Learned estimates of DFT results for known or invented materials (not calculations)

Formula  Symmetry  Method  Remark  Result
Tm<sub>2</sub>SiTe  I4<sub>1</sub>/amd, no. 141  ML-r2SCAN+rVV10  4f levels left out  predicted bandgap energy 0.00 eV
MnSrSi<sub>4</sub>O<sub>10</sub>  P4/ncc, no. 130  ML-r2SCAN+rVV10  without LO-TO splitting  maximum zone-center phonon frequency (no LO-TO splitting) 1217 cm^-1